These calculated values have been blurred a little, so none is exact

Mn on Ga's site next to a vacancy of N in wurtzite GaN [P63mc] was studied in approximate HSE06 hybrid DFT, where its binding energy of the complex for Mn_Ga[-] + V_N[+] → (Mn_Ga–V_N)[0] (energy cost of separating the pair) equals 1.45 eV.